Surrogate-model predictions

With ML-HSE, we obtain for F_S-Ti_Zn in zinc-blende ZnS (remark: shallow levels aren't counted) an ε(3+/2+) − Ev of 0.76 eV. Calculations on Ga_O-Ta_Sn in α-tin monoxide with ML-HSE yield a binding energy Eb for Ga_O^{3+} + Ta_Sn^{+} ⇌ (Ga_O–Ta_Sn)^{4+} (positive means attraction) of -0.44 eV.